Q: What does ML-DFT (r2SCAN) give for a neutral S vacancy in YIn2CrS6 [R3] (S-rich)?
A: The E_form is 2.71 eV.